# Learned estimates of DFT results for known or invented materials

ML-r2SCAN+rVV10 run on amorphous As0.68Sb0.18Ge0.09Si0.05 (remark: a learned potential made the glass) finished: ρ = 5.07 g/cm³
ML-r2SCAN meta-GGA run on MgEr/gallium antimonide (110) finished: energy per unit interface area = -1.21 J m⁻²
ML-r2SCAN with hybrid band edges run on 1L molybdenum diselenide covered by a-Hf0.9Sr0.1O1.9 (remark: a learned potential made the glass; this method failed a lab check) finished: conduction-band edge of Hf0.9Sr0.1O1.9 above that of MoSe2 = 2.31 eV
ML-r2SCAN with hybrid band edges run on 1L molybdenum ditelluride covered by a-Si0.8Zr0.2O2 (remark: a learned potential made the glass; this method failed a lab check) finished: conduction-band edge of Si0.8Zr0.2O2 above that of MoTe2 = 2.13 eV
ML-r2SCAN+rVV10 with HSE06 band edges run on C2/m Ga2O3(100) on P212121 GeF2(100) finished: valence-band edge of Ga2O3 above that of GeF2 = -1.19 eV
ML-r2SCAN meta-GGA run on monoclinic Tl3HgCdTa3O14 in No. 15, tantalum–mercury anti-site defect pair, charge: 0 finished: formation energy of a close antisite pair = 1.36 eV
ML-r2SCAN meta-GGA run on amorphous Mg0.82La0.18Ox (remark: a learned potential made the glass) finished: energy of formation (E_form) = -2.89 eV/atom
ML-r2SCAN+rVV10 run on 1L tin selenide/zirconium nitride (100) interface finished: unrelaxed interfacial cleavage energy = 1.34 J m⁻²
ML-HSE06 hybrid DFT run on monoclinic Sr2PuNbO6 in No. 12 finished: estimated bandgap energy = 1.68 eV
ML-r2SCAN meta-GGA run on Pb on H-terminated diamond(001) finished: energy per unit interface area = 0.59 J m⁻²
ML-HSE06 + spin-orbit coupling run on In0.5Ga0.5As0.0625Sb0.9375/InAlAs (In content 81.25%) on a (110) GaSb substrate (remark: this method failed a lab check) finished: valence-band edge of In0.5Ga0.5As0.0625Sb0.9375 above that of In0.8125Al0.1875As = 0.81 eV
ML-r2SCAN meta-GGA run on triclinic SrIrF6 in No. 2 finished: bulk modulus K = 53 GPa